At the ML-r²SCAN level, Zr₄Ga₂BN (space group P-3m1, #164) shows a reflectance (633 nm) of 51.3 %.
According to ML-r²SCAN, LaZrAl₄ (space group Pmc2₁, #26) has an interband ε2 (2 eV) of 24.9.
At the ML-r²SCAN level, Ca₃Ta₉Cu₂W₁₅ (space group Pmn2₁, #31) shows a wavelength (dip in reflectance) of 459 nm.
According to ML-r²SCAN, CuRhTeO6 (space group P-31c) has a predicted band gap with spin-orbit coupling of 0.00 eV.